Sr2MgN2 (#164), Tl_Mg | ML-r²SCAN with HSE06 band edges (remark: further charges may be stable) | acceptor ionization energy (0/−1) 1.31 eV
Mg (magnesium metal) (#194), isolated Al impurity | ML-DFT (r2SCAN) | impurity solution energy relative to its pure element -0.04 eV
diamond (100) with a cobalt overlayer | ML-DFT (r2SCAN) | interfacial energy 4.39 J/m^2
Sr2InNbO6 (P21/c), Cr on Nb's site | ML-r²SCAN with HSE06 band edges (remark: further charges may be stable) | (+1/0) donor level above the valence band 1.52 eV
Ga2YGe2 (#164), (10-12)-oriented surface | ML-DFT (r2SCAN) | vacuum work function 4.23 eV
In0.375Al0.625As0.1875P0.8125/gallium arsenide heterojunction on a (001) InP substrate | ML-HSE06+SOC (remark: this method failed a lab check) | conduction-band edge of the second layer above that of the first layer -0.36 eV
AuBi3Ni18Mg2 (#15) | ML-DFT (r2SCAN) | plasma energy 2.71 eV
Sr4Sn2Te5Se3 (P1) | ML-hybrid DFT (HSE06) | estimated VBM–CBM gap 1.64 eV